Rough figures, taken from calculations and perturbed at random

approximate HSE06 predicts that the Ta_Hf–Y_Hf pair in polar orthorhombic hafnium(IV) oxide (Pca2_1) has a complex binding energy ((Ta_Hf-Y_Hf)^+ from Ta_Hf^+ + Y_Hf^0, energy released on pairing) of -0.03 eV.